Estimates, from a fitted model

Columns: ML-estimated bulk modulus [GPa]; ML-estimated Debye temperature [kelvins]; ML-estimated atomic volume [Å³]; ML-estimated heat of formation [eV/atom]; ML-estimated thermal conductivity [W/(m K)]
H0.42Na1.58MgC2O6: 64 520 10.4 -2.04 2.54
EuOs0.03W0.97O4: 73 300 14.3 -2.86 2.83
Hf3O: 162 267 17.1 -1.52 6.8
MnPt0.1Cu0.9Sb: 66 255 19.1 -0.17 4.16
CGe4N6Nd2: 114 431 14.1 -0.64 3.94
Al3Cs6Sb5: 15.5 123 41 -0.56 0.84
Sb2Sn2Y5: 64 252 28 -1.05 5.5
YScSn2O7: 195 560 12.1 -2.88 2.24
Sr(NiSb3)4: 81 258 23 -0.27 9.8
C2Na2O6Sr: 49.6 385 12.6 -2.20 1.43
I2KO3TlZn2: 26.3 165 26 -1.35 1.07
Ag4LaPd12: 147 268 16.2 -0.22 49.6
CrGeH6O7: 62 531 8.5 -1.43 2.41
Fe4LaTe12: 60 256 25 -0.37 1.20
Mn2.19Fe0.81Sn: 77 308 15.1 -0.06 4.84
Bi2Mn2Yb: 39.2 172 28 -0.36 2.92
Ni0.8Mg0.2CO3: 129 614 9.3 -1.64 5.5
Br5Sb: 7.8 107 37 -0.47 0.79
Sc6Si5 (C2/m): 101 517 18.5 -0.89 8.7
YbCrIrO5: 181 386 11.1 -2.24 4.73
B4Pt5: 222 268 11.7 -0.18 18.6
As3CuSn2: 63 251 25 -0.08 3.57
RuSb3: 103 269 24 -0.23 4.72
Al2Ir2O7: 259 538 9.7 -2.00 13.1